# Surrogate-model predictions

We ran an ML model of a dielectric-dependent hybrid with spin–orbit coupling on β-Al0.75Ga1.25O3/β-BiGaO3 on β-Ga2O3(−201) (remark: this method failed a lab check) and found that its CBO (second layer relative to the first layer) is -0.91 eV.
We ran an ML model of a dielectric-dependent hybrid with spin–orbit coupling on the CaₓPb₁₋ₓTiO₃ (x = 0.5)/LaScO₃ interface, coherently strained to (001)-oriented SrTiO₃ (remark: this method failed a lab check) and found that its CBO (second layer relative to the first layer) is 2.60 eV.
We ran an ML model of a dielectric-dependent hybrid with spin–orbit coupling on the SrTiO₃/PbHfO₃ interface, coherently strained to (001)-oriented KNbO₃ (remark: this method failed a lab check) and found that its CBO (second layer relative to the first layer) is 0.16 eV.
When the Ba₀.₅Sr₀.₅Sn₀.₅Ti₀.₅O₃/BaHfₓTi₁₋ₓO₃ (x = 0.25) interface, coherently strained to (001)-oriented Ba₀.₅Sr₀.₅TiO₃ is calculated with an ML model of a dielectric-dependent hybrid with spin–orbit coupling (remark: this method failed a lab check), the CBO (second layer relative to the first layer) is -1.41 eV.